Estimates for ideal, clean interfaces

tetragonal Ti4O5(001) on top of rhombohedral Ni3Se2(10-11) by surrogate r2SCAN+rVV10 => work of separation 1.63 J m⁻²
orthorhombic Pd2B(110) on top of cubic Rb2O(110) by surrogate r2SCAN+rVV10 (remark: this method failed a lab check: work of separation) => work of separation 1.33 J m⁻²
triclinic Ca2V2O7(101) on top of orthorhombic Si2N2O(110) by surrogate r2SCAN+rVV10 => work of separation 1.43 J m⁻²
film of Re(0001) on KCl(001) by surrogate r2SCAN+rVV10 (remark: this method failed a lab check: a work of adhesion's change between two substrates) => work of separation 0.36 J m⁻²
cubic LaRh2(100) on top of orthorhombic Co2Si(001) by surrogate r2SCAN+rVV10 => work of separation 3.42 J m⁻²
hexagonal Ti5Si3(0001) on top of cubic HfMo2(100) by surrogate r2SCAN+rVV10 => work of separation 4.3 J m⁻²
orthorhombic FeB(110) on top of orthorhombic Sr2SnS4(100) by surrogate r2SCAN+rVV10 (remark: this method failed a lab check: work of separation) => work of separation 0.69 J m⁻²
hexagonal Sc5Si3(10-10) on top of rhombohedral Ba3As2O8(01-12) by surrogate r2SCAN+rVV10 (remark: this method failed a lab check: work of separation) => work of separation 1.35 J m⁻²
cubic YIr2(111) on top of cubic Pt(100) by surrogate r2SCAN+rVV10 => work of separation 4.94 J m⁻²
cubic NaF(100) on top of tetragonal ThOTe(001) by surrogate r2SCAN+rVV10 => work of separation 0.2 J m⁻²
cubic Ag(110) on top of tetragonal BiOBr(001) by surrogate r2SCAN+rVV10 (remark: this method failed a lab check: work of separation) => work of separation 0.52 J m⁻²
I4/mcm Mo2B(101) on Pnma TiB(210) by surrogate r2SCAN+rVV10 => work of separation 4.71 J m⁻²
Pm-3m SrMg(110) on Pbam Ca2SnO4(010) by surrogate r2SCAN+rVV10 (remark: this method failed a lab check: work of separation) => work of separation 2.67 J m⁻²
tetragonal CuAu(101) on top of hexagonal SrAgP(10-12) by surrogate r2SCAN+rVV10 (remark: this method failed a lab check: work of separation) => work of separation 1.69 J m⁻²
Pm-3m VRh3(100) on R-3m BaTiF6(10-10) by surrogate r2SCAN+rVV10 (remark: this method failed a lab check: work of separation) => work of separation 0.64 J m⁻²
tetragonal FePd(001) on top of orthorhombic As2O5(100) by surrogate r2SCAN+rVV10 (remark: this method failed a lab check: work of separation) => work of separation 3.32 J m⁻²
orthorhombic PtSi(101) on top of orthorhombic NiB(111) by surrogate r2SCAN+rVV10 => work of separation 2.46 J m⁻²
Ni(111) on B-ended ScB2(11−21) (aluminium diboride structure) by surrogate r2SCAN+rVV10 (remark: this method has passed no lab check, and failed one on pairs that react) => work of separation 4.97 J m⁻²
monoclinic Nb2O5(001) on top of cubic Ag2O(110) by surrogate r2SCAN+rVV10 => work of separation 0.65 J m⁻²
hexagonal V2AlC(10-10) on top of cubic HoHg(100) by surrogate r2SCAN+rVV10 => work of separation 2.55 J m⁻²
P-421m AgYTe2(001) on Fm-3m NaI(100) by surrogate r2SCAN+rVV10 => work of separation 0.25 J m⁻²
cubic PdAs2(100) on top of trigonal Ag2F(10-10) by surrogate r2SCAN+rVV10 => work of separation 1.22 J m⁻²
film of Ti(0001) on Ta2O5(100) by surrogate r2SCAN+rVV10 (remark: this method failed a lab check: a work of adhesion's change between two substrates) => work of separation 3.37 J m⁻²
tetragonal ZrSiSe(001) on top of cubic ZrB12(100) by surrogate r2SCAN+rVV10 => work of separation 1.02 J m⁻²